ML-r2SCAN with HSE06 band edges gives the Hf2Ni/GaN(10-10) contact (remark: this method failed a lab check) an electron barrier of 0.61 eV. ML-r2SCAN+rVV10 with HSE06 band edges predicts that the SiC(110) (F-43m)/CaTiO3(100) interface has a valence offset (film less substrate) of 2.63 eV. ML-r2SCAN+rVV10 with HSE06 band edges predicts that a Cr_i center in monoclinic AgCrHfS4 (Cm) (in the growth limit that most favours this defect) (remark: further charges may be stable) has a formation energy with Fermi level in mid gap of 1.63 eV. ML-r2SCAN meta-GGA predicts that La5Y3S8 (R-3m) has a formation energy of -2.36 eV per atom. ML-r2SCAN meta-GGA gives Zn3AgSb (P21/c) a predicted band gap of 0.00 eV. ML-r2SCAN meta-GGA predicts that the Ti4P3/InP(001) contact has an interface energy of 0.62 J/m². ML-r2SCAN meta-GGA gives rhombohedral Ca2Sn2B2Mo7Pt2 (R-3m) a phonon-limited resistivity at 300 K of 81 μΩ cm. an ML model of a dielectric-dependent hybrid with spin–orbit coupling gives the β-Ga1.5Al0.5O3/β-Al0.25In0.25Ga1.5O3 heterojunction, pseudomorphic on β-Al0.75Ga1.25O3(−201) (remark: this method failed a lab check) a hole barrier from the first layer into the second of -0.20 eV. ML-r2SCAN meta-GGA predicts that Sr3MgZn3 (Cmcm) has a bulk modulus of 28.0 GPa. ML-r2SCAN with HSE06 band edges predicts that As vacancy in Cs3Cr2Te4AsS2 (Pc) (remark: further charges may be stable) has a transition level above valence band (0/-1) of 0.74 eV. ML-r2SCAN meta-GGA predicts that the tetragonal cadmium tin arsenide (110) surface (I-42d) (from the bulk band edges) has an ionization energy of 5.02 eV. ML-r2SCAN meta-GGA gives TaIr4Ge (R-3m) a plasma frequency of 4.59 eV. ML-r2SCAN+U gives rhombohedral Mn2Nb7Cr21Se42O3 (R3) a formation energy of -0.93 eV per atom. ML-r2SCAN+rVV10 gives amorphous ITZO (In:Zn:Sn = 60:25:15) (remark: a learned potential made the glass) a formation energy of -1.73 eV/atom. ML-HSE06 hybrid DFT gives triclinic NiRhF4 (P-1) a predicted band gap of 2.99 eV. ML-r2SCAN+rVV10 predicts that amorphous Hf/Nb-doped Al2O3 (14 cation % Hf and 8 cation % Nb) (remark: a learned potential made the glass) has a formation energy of -3.27 eV/atom. ML-HSE06 with spin–orbit coupling predicts that the In0.75Ga0.25As0.5625P0.4375/Zn0.875Cd0.125S0.625Te0.375 heterojunction, pseudomorphic on GaAs0.75Sb0.25(001) (remark: this method failed a lab check) has an electron barrier from the first layer into the second of 0.60 eV. ML-HSE06 hybrid DFT gives a Vac_Te center in monoclinic Au2HgSiTe3S (Cm) (remark: further charges may be stable) a transition level above valence band (0/-1) of 0.43 eV. an ML model of a learned potential predicts that amorphous Si-La-Ta-O (cation ratio Si:La:Ta = 52:27:21) has a density of 4.60 g/cm³. ML-HSE06 with spin–orbit coupling predicts that In0.375Ga0.625As/In0.75Ga0.25As on InAs(001) (remark: this method failed a lab check) has an electron barrier from the first layer into the second of -0.06 eV. ML-r2SCAN+rVV10 predicts that Cr(110) on top of MoN(10−10) (remark: this method failed a lab check) has a work of separation of 3.72 J/m². ML-r2SCAN+rVV10 predicts that Mg and Sn on each other's sites in MgSnP2 (P21/c) (charge: 0) has an energy to exchange two nearby atoms of 0.99 eV. ML-r2SCAN meta-GGA predicts that Ca on BeTe(001) has an interface energy of -2.72 J/m². ML-r2SCAN+U predicts that hexagonal K2Pu3O8(TeO3)2 (P6_3/m) has a formation energy of -2.25 eV per atom. ML-r2SCAN+rVV10 with HSE06 band edges predicts that 1L-GaSe on a Cd(0001) electrode (remark: this method failed a lab check) has an electron barrier of 0.51 eV. ML-r2SCAN meta-GGA gives tetragonal Y2ScP2 (P4/mbm) a plasma frequency of 2.27 eV. ML-r2SCAN meta-GGA gives rhombohedral Zr3Sb4Ir3Pt3Au (R-3m) a shear modulus of 45.8 GPa. ML-r2SCAN meta-GGA gives Ba2P2O7 (Pnma) an electronic permittivity of 2.71. ML-r2SCAN meta-GGA gives the (20-1) surface of MgTcN3 (C2/c) an ionization energy of 5.66 eV. ML-r2SCAN+rVV10 gives tetragonal As13H8Cl2O (I4/mmm) a bulk modulus of 14.1 GPa. ML-r2SCAN+rVV10 predicts that amorphous tantalum-gallium (86 at.% Ta and 14 at.% Ga) (remark: a learned potential made the glass) has a formation energy of 0.09 eV/atom. ML-r2SCAN meta-GGA gives pyrochlore terbium titanate a hole mass of 1.55 m_e.